Rough figures, taken from calculations and perturbed at random

A nearest-neighbor pair of F at a C site and B on the C site in 4H-SiC was studied in approximate HSE06, where its binding energy of the complex formed via B_C(-1) + F_C(+3) → B_C–F_C(+2) equals 1.17 eV.

Interstitial H beside substitutional Ag on the Cd sublattice in zinc-blende CdTe [F-43m] was studied in approximate HSE06, where its Fermi-level-dependent binding energy at the conduction band's bottom equals 0.21 eV.